Formula; Symmetry; Functional; Result
ZrTi2Zn3Pt6; P4/mmm; ML-r2SCAN; θD 311 K
Te2Ir4Se2SO9; P1, triclinic; ML-r²SCAN with independent particles and HSE06's gap; Abbe's number 10